Crystal  Space group  Functional  Predicted energy gap [eV]
CuVMoO5(TeO3)  P21/c  ML-PBEsol  0.60
Sc3Ni7Ge4  C2/m  ML-r2SCAN  0.00